formula; symmetry; case; theory; remark; (0/-) acceptor level above the valence band [eV]
K6MnSe4; P63mc; Fe on K's site; ML-DFT-HSE06; further charges may be stable; 2.85